| compound | symmetry | method | shear modulus [GPa] |
|---|---|---|---|
| ThSr$_{2}$Si$_{2}$O$_{8}$ | R$\bar{3}$m | ML-r2SCAN+rVV10 | 53 |
| CuTmS$_{2}$ | Pnma | ML-DFT (PBEsol) | 35 |
| Ni$_{3}$TiMg$_{5}$O$_{12}$ | Immm | ML-DFT (PBEsol) | 77 |
| C$_{12}$H$_{10}$CoAlN$_{10}$ | C2/c | ML-r2SCAN+rVV10 | 8 |
| Mg2ZrTe4 | Pnma | ML-r2SCAN+rVV10 | 21 |
| Mg2Sc2Re2O9 | P-3c1 | ML-r2SCAN meta-GGA | 86 |
| Te6As8SeS2O3 | P-1 | ML-r2SCAN+D4 | 11 |
| Sc$_{22}$LaP$_{7}$C$_{9}$ | I$\bar{4}$ | ML-r2SCAN meta-GGA | 71 |
| Nb$_{3}$C | C2/m | ML-r2SCAN meta-GGA | 73 |
| ZnPt$_{2}$RhSc$_{4}$ | R$\bar{3}$m | ML-r2SCAN meta-GGA | 48 |
| Co$_{3}$Ge | P$\bar{6}$m2 | ML-r2SCAN meta-GGA | 69 |
| Cu$_{7}$Te$_{2}$H$_{10}$ | C2/m | ML-r2SCAN+U+rVV10 | 14 |